Output of a DFT surrogate for possibly hypothetical materials.

When Be2GeSnAs4 (I-4) is calculated with ML-GW (G0W0@r2SCAN), the predicted band-gap energy is 1.4 eV.
When SrSn2S4 (Pnma) is calculated with ML-r2SCAN+rVV10, the electron effective mass m* is 0.8 m0.
When LaNbTa4 (F-43m) is calculated with ML-r²SCAN, the bare plasma frequency ωpl is 3.8 eV.
When the Au_Ga + Ga_Au antisite pair in La3Au7Ga4 (C2/m) (charge: 0) is calculated with ML-r²SCAN, the formation energy of a pair of neighbouring anti-site defects is 0.0 eV.
When CaV2O6 (Pbcn) is calculated with ML-HSE06, the optical dielectric constant is 4.8.
We ran ML-rev-vdW-DF2 on In3S4 (P-3m1) and found that its ΔHf is -0.6 eV/atom.
When Pd(111) on Li2O(111) (antifluorite structure) is calculated with ML-r2SCAN+rVV10 with HSE06 band edges, the Schottky barrier to the conduction band is 5.2 eV.
When the (101) surface plane of Ca2MnTe3 (Pnma) is calculated with ML-r²SCAN, the ionization potential is 4.5 eV.
When Mn2Pd4Pt3 (C2/m) is calculated with ML-r²SCAN, the bare plasma frequency ωpl is 3.1 eV.
When In0.25Ga0.75As/Al0.875Ga0.125As0.4375Sb0.5625 on InP(001) is calculated with ML-HSE06+SOC (remark: this method failed a lab check), the barrier height for electrons going from the first layer to the second layer is 0.9 eV.
When KNbO2 (P63/mmc) is calculated with ML-r2SCAN+U, the ΔHf is -2.3 eV/atom.
When ML WSSe (S side down) supported on Rh (111) is calculated with ML-r2SCAN+rVV10, the rigid work of separation is 1.4 J m-2.
We ran ML-r2SCAN with HSE06 band edges on a Zr-on-Nd substitution in PbFCl-type NdOCl (remark: further charges may be stable; 4f levels left out) and found that its (0/+) charge transition level above the VBM is 4.6 eV.
We ran ML-r2SCAN+rVV10 on ML MoSe2 supported on Ca2N and found that its rigid work of separation is 1.5 J m-2.
When Fm-3m NaI(100) on F-43m CuI(110), fit 2 is calculated with ML-r2SCAN+rVV10 (remark: this method failed a lab check), the work of interfacial separation is 0.2 J m-2.
When InPO4 (I-43m) is calculated with ML-HSE06, the predicted band-gap energy is 5.1 eV.
We ran ML-HSE06+SOC on GaAs0.75P0.0625Sb0.1875/AlAs0.0625Sb0.9375 on GaAs(001) (remark: this method failed a lab check) and found that its barrier height for holes going from the first layer to the second layer is -0.4 eV.
When CoMnInGaO6 (R3) is calculated with ML-HSE06, the predicted band-gap energy is 2.7 eV.
We ran ML-r2SCAN+rVV10 with HSE06 band edges on Rb2PbCl6 (111) (Fm-3m) covered by Si (111) (Fd-3m) and found that its barrier height for holes going from the film to the substrate is 1.7 eV.
When the (213) surface plane of Ir2B (I4/mcm) is calculated with an ML model of the study of adsorption in HSE06+D4 (starting from r2SCAN's structures), the F adsorption energy (HSE06+D4) is -0.5 eV.
When GeTe (11-20) (R3m) grown on CsS (010) (Immm) is calculated with ML-r2SCAN+rVV10 (remark: this method failed a lab check), the work of interfacial separation is 0.4 J m-2.
When Al2PN (R-3m) is calculated with ML-r²SCAN, the predicted band-gap energy is 0.1 eV.
When Sr2LaPaAs4 (P2/m) is calculated with ML-r2SCAN+rVV10, the electron effective mass m* is 0.5 m0.
When the (110) surface of Ba3BiAs3 (P213) (from the bulk band edges) is calculated with ML-r2SCAN+rVV10, the ionization potential is 3.7 eV.
When non-crystalline (ZrO2)0.763(MgO)0.161(La2O3)0.048(Nb2O5)0.027 is calculated with ML-r2SCAN+rVV10 (remark: a learned potential made the glass), the elastic modulus is 128 GPa.
We ran an ML model of the study of adsorption in HSE06 (starting from r2SCAN's structures) on the (105) surface plane of Rh3Ge2Be4 (I4/mmm) and found that its COOH adsorption energy (HSE06) is -1.4 eV.
When BaGd2PdO5 (P4/mbm) is calculated with ML-r²SCAN (remark: without LO-TO splitting), the top zone-centre optical mode is 697 1/cm.
When K2Ge2TaNbO10 (P2) is calculated with ML-r²SCAN (remark: without LO-TO splitting), the top zone-centre optical mode is 948 1/cm.
We ran ML-r²SCAN on the Sc5Si3/Si (001) metal-semiconductor junction, with Er segregated at the interface and found that its γ_int is 0.5 J m-2.
We ran ML-r2SCAN+rVV10 on Cmcm Hf3AlN(001) on P21/m TiS3(001) (remark: this method failed a lab check) and found that its work of interfacial separation is 3.1 J m-2.
We ran ML-r²SCAN on a-Co70Si7B23 (at.%) (remark: a learned potential made the glass; the modulus is about 15% above a fully relaxed glass's) and found that its elastic modulus is 192 GPa.
We ran ML-r²SCAN on non-crystalline (Al2O3)0.325(MgO)0.45(SiO2)0.225 (remark: a learned potential made the glass) and found that its ΔEf is -3.0 eV/atom.